Estimates for ideal, clean interfaces

Q: What does estimated r2SCAN+rVV10 give for the cubic KF(100)/orthorhombic YCuS₂(100) interface?
A: The work of separation is 0.49 J/m².

Task: estimate the estimated r2SCAN+rVV10 result for P63/mmc Mg(0001) on Pnnm OsAs2(010) (remark: this method failed a lab check: work of separation).
Answer: work of separation 2.05 J/m²

Task: estimate the estimated r2SCAN+rVV10 result for the hexagonal TiSe(101̄0)/cubic V(100) interface.
Answer: work of separation 2.87 J/m²

Task: estimate the estimated r2SCAN+rVV10 result for the hexagonal CdSe(112̄0)/rhombohedral AgScO₂(011̄2) interface.
Answer: work of separation 0.49 J/m²

Q: What does estimated r2SCAN+rVV10 give for the orthorhombic Ta₃N₅(110)/trigonal Cs₂PtC₂(101̄0) interface?
A: The work of separation is 0.83 J/m².

Task: estimate the estimated r2SCAN+rVV10 result for Cmc21 Si2N2O(100) on Cmc21 Zn2PN3(100).
Answer: work of separation 1.17 J/m²

Task: estimate the estimated r2SCAN+rVV10 result for Al₃Sc(111) bonded to zircon-type ZrSiO₄(101) (remark: this method failed a lab check: a work of adhesion's change between two substrates).
Answer: work of separation 1.29 J/m²

Q: What does estimated r2SCAN+rVV10 give for the hexagonal NbN(101̄2)/cubic NbRh₃(100) interface?
A: The work of separation is 4.62 J/m².

Task: estimate the estimated r2SCAN+rVV10 result for the trigonal TiS₂(0001)/rhombohedral IrF₃(0001) interface.
Answer: work of separation 1.06 J/m²

Q: What does estimated r2SCAN+rVV10 give for the cubic Ir(111)/rhombohedral KLaO₂(0001) interface (remark: this method failed a lab check: work of separation)?
A: The work of separation is 0.67 J/m².

Q: What does estimated r2SCAN+rVV10 give for the cubic YPtSb(110)/rhombohedral RbLaS₂(101̄4) interface?
A: The work of separation is 0.79 J/m².

Task: estimate the estimated r2SCAN+rVV10 result for the orthorhombic YGe(001)/cubic Pb(111) interface.
Answer: work of separation 1.19 J/m²

Task: estimate the estimated r2SCAN+rVV10 result for the cubic YSb(100)/cubic TiRu(100) interface.
Answer: work of separation 3.57 J/m²

Task: estimate the estimated r2SCAN+rVV10 result for the tetragonal CoPt(001)/trigonal MgI₂(0001) interface (remark: this method failed a lab check: work of separation).
Answer: work of separation 0.39 J/m²

Q: What does estimated r2SCAN+rVV10 give for the cubic Cr₃Si(111)/hexagonal Hf(101̄1) interface?
A: The work of separation is 4.97 J/m².

Task: estimate the estimated r2SCAN+rVV10 result for the cubic ScAl₃(110)/cubic Cu₃TaSe₄(110) interface (remark: this method failed a lab check: work of separation).
Answer: work of separation 1.59 J/m²